Compound  Space group  Functional  Highest lattice vibrational frequency [cm^-1]
Rb2AgAsO4  P-1  ML-r²SCAN+rVV10  859
Be2TeSe  I-42d  ML-r2SCAN  570